Estimated by a model fitted to DFT

delafossite PtCoO2(11-20)/tetragonal Zr3GeO8(103) by ML-estimated r2SCAN+rVV10 (remark: this method failed a lab check: work of separation) -> work of separation per unit area 2.05 J/m²
tetragonal TiAl3(001)/cubic Si(111) by ML-estimated r2SCAN+rVV10 (remark: this method failed a lab check: work of separation) -> work of separation per unit area 2.97 J/m²
orthorhombic Ca3VN3(001)/trigonal BeF2(10-11) by ML-estimated r2SCAN+rVV10 -> work of separation per unit area 1.34 J/m²
orthorhombic NbB(010)/cubic MgAg(100) by ML-estimated r2SCAN+rVV10 -> work of separation per unit area 3.54 J/m²
Cu3Au-type NbIr3(111)/MgCu2-type ScNi2(110) by ML-estimated r2SCAN+rVV10 -> work of separation per unit area 4.65 J/m²
hexagonal V2AlC(0001)/orthorhombic ZrSi(001) by ML-estimated r2SCAN+rVV10 -> work of separation per unit area 4.14 J/m²
P-3m1 Sc2C(0001) on P4/mmm Sr2Nb5O9(001) by ML-estimated r2SCAN+rVV10 -> work of separation per unit area 2.37 J/m²
orthorhombic CaSnO3(001)/rhombohedral NaYS2(10-14) by ML-estimated r2SCAN+rVV10 -> work of separation per unit area 0.95 J/m²
hexagonal TiB2(10-11)/CrSi2-type NbGe2(0001) by ML-estimated r2SCAN+rVV10 -> work of separation per unit area 3.49 J/m²
I41/a SrWO4(001) on Fd-3m Ca2Ta2O7(100) by ML-estimated r2SCAN+rVV10 -> work of separation per unit area 1.2 J/m²
cubic MgPd(110)/cubic YSb(100) by ML-estimated r2SCAN+rVV10 -> work of separation per unit area 1.47 J/m²
Fd-3m LaRu2(110) on I4/mmm VNi3(001) by ML-estimated r2SCAN+rVV10 -> work of separation per unit area 4.47 J/m²
hexagonal YSi2(10-11)/D0a Cu3Al(021) by ML-estimated r2SCAN+rVV10 -> work of separation per unit area 2.25 J/m²
3C-Ag(100)/orthorhombic BaPd(010) by ML-estimated r2SCAN+rVV10 -> work of separation per unit area 1.17 J/m²
cubic TbNiSb(100)/cubic NaBr(100) by ML-estimated r2SCAN+rVV10 -> work of separation per unit area 0.49 J/m²
full-Heusler Co2MnSn(100)/bcc Cr(100) by ML-estimated r2SCAN+rVV10 -> work of separation per unit area 4.77 J/m²